Crystal & Symmetry & Method & ΔE to next VB (same spin) [eV] \\
\hline
Ce4MoO10 & I4/m & ML-r2SCAN+U & 0.029 \\
Zn4Ni5Te3O18 & P1 & ML-r2SCAN+U & 0.030 \\
Co4TePO10 & R3 & ML-r2SCAN+U & 0.028 \\
RbOsBr6 & R-3m & ML-r2SCAN+rVV10 & 0.015 \\
Ca4PtFe3O10 & P21/c & ML-r2SCAN+U & 0.016 \\
Rb2TlVAg2I9 & C2/c & ML-r2SCAN+rVV10 & 0.021 \\
CuFe(CO3)2 & C2/m & ML-r2SCAN+U & 0.404 \\
RbHgVCl6 & C2 & ML-r2SCAN+U+rVV10 & 0.038 \\
MnZn8PbS10 & R-3m & ML-r2SCAN+rVV10 & 0.172 \\
MnCrF5 & C2/c & ML-r2SCAN+U & 0.302 \\
Bi3NpO8 & R-3m & ML-r²SCAN & 0.132 \\
SrV3O8 & C2/m & ML-r2SCAN+U & 0.968 \\